Surrogate-model predictions

[surrogate r2SCAN+rVV10] NbSe2(0001) [P6_3/mmc] with a ZrSiS(001) [P4/nmm] overlayer: work of separation per unit area = 0.3 J/m²
[surrogate r2SCAN+rVV10] ScS(100) [Fm-3m] with a CoPt(100) [P4/mmm] overlayer: work of separation per unit area = 3 J/m²
[surrogate r2SCAN+rVV10] Ni(001) bonded to Ni2B(112) (CuAl2 type) (remark: this method has passed no lab check, and failed one on pairs that react): interface separation energy = 4.4 J/m²
[surrogate r2SCAN+rVV10] Pd7Se4(100) [P2_12_12] with a RhSi(100) [P2_13] overlayer: work of separation per unit area = 2.6 J/m²
[surrogate r2SCAN+rVV10] Hf5Ge3(10-10) [P6_3/mcm] with a PtSe2(0001) [P-3m1] overlayer: work of separation per unit area = 2.3 J/m²
[surrogate r2SCAN+rVV10] P-43n Ag3PO4(100) on I4/mmm BaO2(001): work of separation per unit area = 0.6 J/m²
[surrogate r2SCAN+rVV10] Cu2CdSnS4(001) [I-42m] with a Zr2InN(0001) [P6_3/mmc] overlayer (remark: this method failed a lab check: work of separation): work of separation per unit area = 3.4 J/m²
[surrogate r2SCAN+rVV10] ZrSiSe(001) [P4/nmm] with a TiAlN2(110) [P4/mmm] [rock salt (100)] overlayer: work of separation per unit area = 0.8 J/m²
[surrogate r2SCAN+rVV10] Al(111) [Fm-3m] with a TaS2(0001) [P6_3/mmc] overlayer: work of separation per unit area = 1.2 J/m²
[surrogate r2SCAN+rVV10] Ag2BaS2(0001) [P-3m1] with an Ag(100) [Fm-3m] overlayer (remark: this method failed a lab check: work of separation): work of separation per unit area = 1.2 J/m²
[surrogate r2SCAN+rVV10] Fm-3m TaN(100) on Fm-3m Ni(111): work of separation per unit area = 3.6 J/m²
[surrogate r2SCAN+rVV10] K2Pt(111) [Fm-3m] with a Mg(0001) [P6_3/mmc] overlayer (remark: this method failed a lab check: work of separation): work of separation per unit area = 0.6 J/m²
[surrogate r2SCAN+rVV10] TmTl(100) [Pm-3m] with a TiSi2(111) [Fddd] overlayer: work of separation per unit area = 2.9 J/m²
[surrogate r2SCAN+rVV10] PdHg(111) [P4/mmm] with a PtCoO2(11-20) [R-3m] overlayer: work of separation per unit area = 1.9 J/m²
[surrogate r2SCAN+rVV10] Cu3Au(111) bonded to Sc-terminated ScB2(0001) (aluminium diboride type) (remark: this method has passed no lab check, and failed one on pairs that react): interface separation energy = 3.4 J/m²
[surrogate r2SCAN+rVV10] SiSe2(110) [Ibam] with an As(0001) [R-3m] overlayer (remark: this method failed a lab check: work of separation): work of separation per unit area = 0.2 J/m²
[surrogate r2SCAN+rVV10] RuO2(110) [P4_2/mnm] with a Cs(100) [Im-3m] overlayer: work of separation per unit area = 1.8 J/m²
[surrogate r2SCAN+rVV10] Sc(0001) bonded to Mo2C(111) (ζ-Fe2N type) (remark: this method has passed no lab check, and failed one on pairs that react): interface separation energy = 3.9 J/m²
[surrogate r2SCAN+rVV10] V2B3(010) [Cmcm] with a PdSb2(100) [Pa-3] overlayer: work of separation per unit area = 2.7 J/m²
[surrogate r2SCAN+rVV10] SrAgP(0001) [P6_3/mmc] with a Cu2GeTe3(101) [Imm2] overlayer (remark: this method failed a lab check: work of separation): work of separation per unit area = 1 J/m²
[surrogate r2SCAN+rVV10] VN(100) [Fm-3m] with a WN(0001) [P-6m2] overlayer: work of separation per unit area = 3.6 J/m²
[surrogate r2SCAN+rVV10] Ni(111) bonded to Sr-terminated SrVO3(001) (cubic perovskite type) (remark: this method has passed no lab check, and failed one on pairs that react): interface separation energy = 1.3 J/m²
[surrogate r2SCAN+rVV10] Cr(110) bonded to LaScO3(001) (orthorhombic perovskite type) (remark: this method failed a lab check: a work of adhesion's change between two substrates): interface separation energy = 2.1 J/m²
[surrogate r2SCAN+rVV10] ScAlN2(110) [Pmc2_1] [wurtzite (10-10)] with a BaNbO3(110) [Pm-3m] overlayer (remark: this method failed a lab check: work of separation): work of separation per unit area = 1.5 J/m²